Every entry in this file is a machine-learned estimate of what the listed functional would return, not a calculated or measured result. Some random noise has been added.

The estimated r2SCAN value of the segregation energy for As at a site normally held by Ge at an interface site in the Ta (bcc)/Ge(111) stack (remark: an idealized interface) is about -1.4 eV.
Result for Re(0001) on rutile-type TiO2(101) with H at an areal density of 3.0 nm^-2 between them (remark: this method failed a lab check: a work of adhesion's change between two substrates), estimated r2SCAN+rVV10 level, relaxed film-substrate work of separation: 1.5 J/m2.
Next is W at a site normally held by B as a nearest neighbour of one Pd atom in an interstitial position in BN (P63/mmc), where estimated HSE06 puts the defect binding energy (pair and separate parts all uncharged, positive means bound) at 1.6 eV.
The estimated r2SCAN value of the segregation energy (negative when the best interface site is more stable than a site inside the semiconductor) for the VPt3/SiGe(001) heterointerface hosting the C_Si substitutional defect (remark: an idealized interface) is about -0.3 eV.
Question: For an extra Cu atom between lattice sites bound to a complex of one vacancy and two Te on adjoining lattice sites in germanium, what is the incremental binding energy (separate cluster and interstitial minus the combined complex, all neutral) in estimated HSE06? Answer: 2.34 eV.
The short answer is that the estimated r2SCAN best-site segregation energy for one B atom in place of a host Si atom in the interfacial region of V5Si3 (relaxed from COD 1539602)/SiGe(001) (remark: an idealized interface) is about -1.9 eV.
For a layer of V(110) on a substrate of TiO2(100) (rutile structure) with O at a dose of 3.7e14 cm^-2 sandwiched between them (remark: this method failed a lab check: a work of adhesion's change between two substrates), the relaxed interfacial work of separation at the estimated r2SCAN+rVV10 level of theory is about 2.57 J/m².
The estimated r2SCAN data give the segregation energy for TiNi2Ga (relaxed from COD 1522461) on Si(001) with the Ru interstitial at the interface (remark: an idealized interface) as -2.8 eV.
The estimated r2SCAN+rVV10 value of the relaxed separation energy per unit area for the Cu(001)/TaSi2(0001) (C40 structure) interface after the addition of 8.5 P atoms per square nanometre (remark: this method has passed no lab check, and failed one on pairs that react) is about 2.22 J/m².
For a system consisting of Mo3Si (A15) on SiGe(110) with one W atom in an interstitial position at the interface (remark: an idealized interface), the estimated r2SCAN best-site segregation energy (interface minus semiconductor interior) is about -2.06 eV.
If you need the segregation energy (best interface site versus semiconductor bulk, negative values favour pile-up) for the Ge_Si substitutional defect at the interface of Si(001) with an overlayer of amorphous SiO2 (remark: an idealized interface; a learned potential made the glass), estimated r2SCAN gives about -0.2 eV.
Q: What is the estimated r2SCAN dopant segregation energy (positive if the dopant prefers the semiconductor interior to every interface site) for P occupying one Si site where SrSi meets Si(110) (remark: an idealized interface)? A: about -1.2 eV.
Checked the estimated HSE06 binding energy (drop in energy from two distant neutral defects to one neutral pair) for a complex of a single Na interstitial and P substituting for O at nearest-neighbour separation in rutile SnO2 and got 1.9 eV.
In the case of the Ti interstitial at the plane of contact between MoSi2 and Ge(111) (remark: an idealized interface), the interface segregation energy (lowest-energy interface site minus semiconductor bulk site) from estimated r2SCAN is -2.71 eV.
The estimated HSE06 functional places the neutral-pair binding energy (positive when the pair is more stable than its separate neutral parts) for the first-neighbour pair formed by Mg on the Ge sublattice and Ta occupying one Ge site in Ge at 2.0 eV.
